## amorphous Sc2O3 on SiGe3
ML-r2SCAN with hybrid band edges results
remark: a learned potential made the glass; this method failed a lab check
conduction band offset (Sc₂O₃ relative to SiGe₃): 2.28 eV

## Ba₃BiEr₆LiSe₁₄ (space group No. 15)
ML-HSE results
remark: 4f levels left out
estimated VBM–CBM gap: 2.51 eV

## Tl3GeTe3 (space group P-1), neutral Te vacancy, Te-rich
ML-r2SCAN+rVV10 results
E_f: 1.12 eV

## Ba0.5Ca0.5HfO3/BaZr0.75Ti0.25O3 on NdScO3(001)
an ML model of a dielectric-dependent hybrid+SOC results
remark: this method failed a lab check
conduction-band edge of BaZr₀.₇₅Ti₀.₂₅O₃ above that of Ba₀.₅Ca₀.₅HfO₃: -1.47 eV

## interface of Si₀.₆₅₆₂₅Ge₀.₃₁₂₅Sn₀.₀₃₁₂₅ with Si₁₋ₓGeₓ (x = 0.1875) (substrate: Si₀.₂₁₈₇₅Ge₀.₇₈₁₂₅(001))
ML-HSE06+SOC results
remark: this method failed a lab check
valence-band edge of Si₀.₆₅₆₂₅Ge₀.₃₁₂₅Sn₀.₀₃₁₂₅ above that of Si₀.₈₁₂₅Ge₀.₁₈₇₅: 0.08 eV

## P₄Si₃(110) surface (space group No. 43), from the bulk band edges
ML-r2SCAN+rVV10 results
VBM depth below vacuum: 5.61 eV

## amorphous As35Si65
ML-r2SCAN+rVV10 results
remark: a learned potential made the glass
modulus of elasticity in tension: 73 GPa

## Cr3Ta4N8 (space group I4/mmm)
ML-GGA-PBEsol results
incompressibility: 305 GPa